Properties predicted by machine learning.

| formula | symmetry | theory | r2SCAN gap without the coupling [eV] |
|---|---|---|---|
| monoclinic Hg$_{2}$Bi$_{2}$Zn$_{8}$O$_{13}$ | Cm, no. 8 | ML-DFT-r2SCAN | 1.2 |
| NaYP4O12 | P21/c | ML-DFT-r2SCAN | 6.6 |